These calculated values have been blurred a little, so none is exact.

[approximate HSE] The pairing energy for Fermi level in the middle of the gap (isolated defects minus complex) for a vacancy of O next to a vacancy of O in MgO (Fm-3m) is about -0.20 eV.
The table lists the approximate r2SCAN+rVV10 with HSE06 band edges barrier height for holes going from WSSe to PtSeS for PtSeS on WSSe (remark: this method failed a lab check: barrier for holes) as 0.94 eV.
Approximate r²SCAN | an interfacial S_Ge or S_Si defect in the Ge/Si(001) heterostructure (sheet concentration of 1.69×10¹⁴ atoms/cm²) | E_rel (substitutional, Si atomic layer 3, main interface site = 0) | -0.01 eV
We consider Sn for Si in the film (site 22, with 8 Ti and 2 Si as neighbours) at a contact of amorphous Ti0.50Si0.50 on Si, wide sample 4, for which the approximate HSE06 (VASP, unrelaxed) dopant segregation energy referenced to the bulk is about 0.10 eV.
At the approximate HSE level, the dopant energy at the interface relative to that in bulk InP for Te incorporated on As or P sites at the In₀.₅Al₀.₅As/InP(001) heterojunction interface (sheet concentration of 1.43×10¹⁴ atoms/cm²) is -0.07 eV.
The E_mig for 3D diffusion for Feᵢ diffusion in zinc-blende CdTe (#216, singly positive, unpaired electrons: 3) (remark: The search reached its limit of time before it had tried every likely hop, so a lower path is likelier than usual), according to approximate r²SCAN, is about 0.44 eV.
Result for ScAlO₃ (110) contacted by V₆C₅ (0001) (remark: this method failed a lab check: a barrier's change between two metals on one substrate), approximate r2SCAN+rVV10 with HSE06 band edges level, hole injection barrier: about 4.01 eV.
Modelling Cl as an interstitial at the interface of Si0.75Ge0.25 on Si(001) (1.69×10¹⁴ per cm²) (remark: the alloy is an ordered stand-in) with approximate r²SCAN, one finds that the energy of an interstitial at the interface relative to the main interface site is 0.02 eV.
When Si₀.₅Ge₀.₅ on (110) Si with In substitution for either Ge or Si at the interface (sheet concentration of 1.19×10¹⁴ atoms/cm²) (remark: the alloy is an ordered stand-in) is treated with approximate HSE, the dopant energy at the interface relative to that in bulk Si₀.₅Ge₀.₅ is about 0.0 eV.
Estimated pairing energy for neutral pair from neutral constituents (isolated defects minus complex) for Na on Zn's site next to a vacancy of Zn in wurtzite ZnO (P63mc) (remark: the host may rearrange around Na_Zn–v_Zn(0); a level of Na_Zn may be missing) (approximate HSE): 1.8 eV.
If approximate r²SCAN is used for N incorporated on As or P sites at the In₀.₅Ga₀.₅P/GaAs(001) heterojunction interface (sheet concentration of 1.56×10¹⁴ atoms/cm²), the resulting dopant energy at the interface relative to that in bulk GaAs is -0.32 eV.
For interstitial Cl at the Al₀.₂₅Ga₀.₇₅N/GaN(0001) interface (sheet concentration of 2.85×10¹⁴ atoms/cm²) (remark: a nearly equal site gives another shift), approximate HSE gives the band offset shift (Al₀.₂₅Ga₀.₇₅N − GaN) as about 1.15 eV.
At the approximate HSE level, the energy change on moving the impurity from the main interface site to a substitutional site in the second atomic layer of Si for Te in place of Si at the interface of GaP on Si(001) (1.69×10¹⁴ per cm²) is about 0.0 eV.
